# Surrogate-model predictions for real and hypothetical materials (not simulated directly)

With ML-r²SCAN, we obtain for LiAlC [R-3m, No. 166] a highest infrared intensity among the vibrational modes of 1828 km/mol. Calculations on K<sub>2</sub>In<sub>2</sub>Fe<sub>2</sub>P<sub>4</sub>S<sub>16</sub>(SH)<sub>2</sub> [P-1, No. 2] with ML-r²SCAN yield a highest infrared intensity among the vibrational modes of 993 km/mol. Calculations on Cd2Si2O7 [C2/m] with ML-r²SCAN yield a highest infrared intensity among the vibrational modes of 2192 km/mol. With ML-r²SCAN, we obtain for CdSnO<sub>3</sub> [Imma, No. 74] a highest infrared intensity among the vibrational modes of 653 km/mol. Calculations on Ca<sub>2</sub>Zn<sub>3</sub>O<sub>8</sub> [C2/m, No. 12] with ML-r2SCAN+U and HSE06 yield a highest infrared intensity among the vibrational modes of 1219 km/mol. Calculations on V(AsO<sub>4</sub>)F [Pnma, No. 62] with ML-r2SCAN+U and HSE06 yield a highest infrared intensity among the vibrational modes of 1586 km/mol. With ML-r²SCAN, we obtain for Mg<sub>2</sub>BiSbO<sub>6</sub> [R3, No. 146] a highest infrared intensity among the vibrational modes of 1785 km/mol. Calculations on Ba2Br7Gd [P21/c, monoclinic] with ML-r2SCAN+rVV10 and HSE06 yield a highest infrared intensity among the vibrational modes of 163 km/mol. With ML-r2SCAN+U+rVV10 and HSE06, we obtain for C<sub>12</sub>H<sub>10</sub>Br<sub>2</sub>HgN<sub>2</sub> [P-1, No. 2] a highest infrared intensity among the vibrational modes of 652 km/mol. Calculations on Y<sub>3</sub>Ga<sub>9</sub>Fe<sub>14</sub>Sb<sub>6</sub>O<sub>48</sub> [P6<sub>3</sub>/mmc, No. 194] with ML-r2SCAN+U and PBEsol+U yield a highest infrared intensity among the vibrational modes of 5662 km/mol. With ML-r²SCAN, we obtain for Co<sub>6</sub>MnO<sub>12</sub> [R-3, No. 148] a highest infrared intensity among the vibrational modes of 5050 km/mol. Calculations on monoclinic Bi<sub>5</sub>O<sub>7</sub>I with ML-r²SCAN yield a highest infrared intensity among the vibrational modes of 2688 km/mol. Calculations on RbCrP<sub>2</sub>S<sub>7</sub> [C2, No. 5] with ML-r2SCAN and HSE06 yield a highest infrared intensity among the vibrational modes of 944 km/mol. With ML-r²SCAN, we obtain for Li<sub>2</sub>SnS<sub>3</sub> [Cmc2<sub>1</sub>, No. 36] a highest infrared intensity among the vibrational modes of 360 km/mol. With ML-r2SCAN+rVV10 and r2SCAN, we obtain for KSrBr<sub>3</sub> [Pnma, No. 62] a highest infrared intensity among the vibrational modes of 84 km/mol. Calculations on YCoO3 [Pnma] with ML-r²SCAN yield a highest infrared intensity among the vibrational modes of 625 km/mol. With ML-r²SCAN, we obtain for La<sub>2</sub>Si<sub>2</sub>O<sub>7</sub> [R3m, No. 160] a highest infrared intensity among the vibrational modes of 2104 km/mol. With ML-r2SCAN+U and HSE06, we obtain for Sr6Mn2AlFe3O15 [Cmc21] a highest infrared intensity among the vibrational modes of 2391 km/mol. Calculations on KInGa<sub>4</sub>B<sub>2</sub>As<sub>4</sub>Se<sub>4</sub> [I-4, No. 82] with ML-r²SCAN yield a highest infrared intensity among the vibrational modes of 982 km/mol. With ML-r2SCAN+U and HSE06, we obtain for BaMo<sub>2</sub>Se<sub>3</sub>(PSe<sub>4</sub>)(P<sub>2</sub>Se<sub>7</sub>) [Cc, No. 9] a highest infrared intensity among the vibrational modes of 490 km/mol. With ML-r²SCAN, we obtain for La<sub>3</sub>AuSnS<sub>7</sub> [P2<sub>1</sub>/m, No. 11] a highest infrared intensity among the vibrational modes of 881 km/mol. With ML-r2SCAN+U and HSE06, we obtain for Ba<sub>2</sub>ZrVSe<sub>2</sub>O<sub>4</sub> [Cm, No. 8] a highest infrared intensity among the vibrational modes of 2096 km/mol. Calculations on Ba<sub>2</sub>SrCaTe<sub>2</sub>O<sub>12</sub> [I-4m2, No. 119] with ML-r2SCAN and HSE06 yield a highest infrared intensity among the vibrational modes of 2017 km/mol. Calculations on Bi<sub>2</sub>SeS<sub>2</sub> [R-3m, No. 166] with ML-r2SCAN+rVV10 and r2SCAN yield a highest infrared intensity among the vibrational modes of 2678 km/mol.